compound	space group	theory	result
monoclinic Y2Ru2Sn	#15	ML-r²SCAN	Drude plasma energy ħΩ_p 1.72 eV
orthorhombic Ta3Fe3SnRu2	#65	ML-r²SCAN	Drude plasma energy ħΩ_p 2.45 eV
monoclinic TiNb6Mo3	#11	ML-r²SCAN	Drude plasma energy ħΩ_p 4.34 eV
orthorhombic MnPd5Pt2	#55	ML-r²SCAN	Drude plasma energy ħΩ_p 4.68 eV
triclinic Mg5Ag4Zn2	#2	ML-r²SCAN	Drude plasma energy ħΩ_p 6.47 eV
tetragonal GaAgAu2	#134	ML-r²SCAN	Drude plasma energy ħΩ_p 7.63 eV
orthorhombic GaFeIr2Au6	#65	ML-r²SCAN	Drude plasma energy ħΩ_p 3.86 eV
orthorhombic Bi3B	#63	ML-r2SCAN, from the Fermi surface	⟨ħω_p⟩ 5.13 eV
tetragonal YFeNi2Ge2	#115	ML-r²SCAN	Drude plasma energy ħΩ_p 3.01 eV
tetragonal PrCo5Si7	#139	ML-r²SCAN	Drude plasma energy ħΩ_p 2.85 eV
tetragonal Nb12Fe9SiP5	#124	ML-r²SCAN	Drude plasma energy ħΩ_p 1.73 eV
tetragonal Ir4InSn6	#121	ML-r²SCAN	Drude plasma energy ħΩ_p 3.08 eV